Estimated by a model fitted to DFT

Compound, Functional, Remark, Result
P63/mcm Ti5Si3(10-10) on R-3 ZnTiO3(10-14), ML-predicted r2SCAN+rVV10, this method failed a lab check: work of separation, separation work 3.31 J/m2
CuBS2(110) on a CdSiAs2(110) substrate, ML-predicted r2SCAN+rVV10, -, separation work 0.34 J/m2
TaO2(100) on an YTaO4(001) substrate, ML-predicted r2SCAN+rVV10, this method failed a lab check: work of separation, separation work 1.63 J/m2
VB(001) on a hexagonal NbN(10-11) substrate, ML-predicted r2SCAN+rVV10, -, separation work 7.13 J/m2
ZrAl3(101) on a Ca4As2O(101) substrate, ML-predicted r2SCAN+rVV10, this method failed a lab check: work of separation, separation work 1.49 J/m2
NbSi2(0001) on a Ho(0001) substrate, ML-predicted r2SCAN+rVV10, -, separation work 3.28 J/m2
P21/c Co2Al9(001) on Fm-3m LiI(110), ML-predicted r2SCAN+rVV10, this method failed a lab check: work of separation, separation work 0.51 J/m2
AlGaAs2(100) [zincblende (110)] on a Co3O4(110) substrate, ML-predicted r2SCAN+rVV10, -, separation work 2.4 J/m2
Pm-3m LaCd(100) on Fd-3m LuIr2(111), ML-predicted r2SCAN+rVV10, -, separation work 3.69 J/m2
Rh(111) on a BeS(110) substrate, ML-predicted r2SCAN+rVV10, this method failed a lab check: work of separation, separation work 1.61 J/m2
SmRh(100) on a Sc2O3(100) substrate, ML-predicted r2SCAN+rVV10, this method failed a lab check: work of separation, separation work 2.13 J/m2
RuAl(100) on a HoN(100) substrate, ML-predicted r2SCAN+rVV10, this method failed a lab check: work of separation, separation work 3.27 J/m2
Pm-3m FeNi3(111) on F-43m InAs(111)A, ML-predicted r2SCAN+rVV10, this method failed a lab check: work of separation, separation work 2.33 J/m2
hexagonal MoS2(0001) on a GdScO3(110) substrate, ML-predicted r2SCAN+rVV10, -, separation work 0.48 J/m2
Cr3C2(100) on a Li(100) substrate, ML-predicted r2SCAN+rVV10, -, separation work 2.45 J/m2
W2C(010) on a NiSb(10-10) substrate, ML-predicted r2SCAN+rVV10, -, separation work 2.47 J/m2
Pd20Te7(11-20) on a Pt(110) substrate, ML-predicted r2SCAN+rVV10, -, separation work 3.14 J/m2
NbC(100) on a Ti8C5(01-12) substrate, ML-predicted r2SCAN+rVV10, -, separation work 4.24 J/m2
HfSi(001) on a Nb5Se4(110) substrate, ML-predicted r2SCAN+rVV10, -, separation work 1.51 J/m2
Ta2Si(112) on a TaRu(110) substrate, ML-predicted r2SCAN+rVV10, -, separation work 4.72 J/m2
Be(0001)/Li3PO4(110) interface, ML-predicted r2SCAN+rVV10, this method failed a lab check: a work of adhesion's change between two substrates, ideal work of separation (W_sep) 0.54 J/m2
Y(0001)/B-terminated VB2(0001) interface, ML-predicted r2SCAN+rVV10, "this method has passed no lab check, and failed one on pairs that react", ideal work of separation (W_sep) 4.74 J/m2
Ir(111)/NiGe(210) interface, ML-predicted r2SCAN+rVV10, "this method has passed no lab check, and failed one on pairs that react", ideal work of separation (W_sep) 3.4 J/m2
P63mc MoN(10-10) on P-6m2 MoC(10-10), ML-predicted r2SCAN+rVV10, -, separation work 4.27 J/m2